a Cu2O4Zn3(11-1) slab (Cc) was studied in ML-r²SCAN, where its WF equals 4.84 eV.
Within ML-r²SCAN, Zr84Ir16 amorphous alloy (remark: a learned potential made the glass) is found to have an energy of formation ΔE_f of -0.24 eV atom⁻¹.
P6/mmm TaB2(10-11) on Pnma LaRhO3(110) was studied in ML-r2SCAN+rVV10 with HSE06 band edges (remark: this method failed a lab check), where its n-type Schottky barrier height equals 0.82 eV.
CuF4Sn (P-1) was studied in ML-r²SCAN, where its modulus of rigidity (G) equals 18.3 GPa.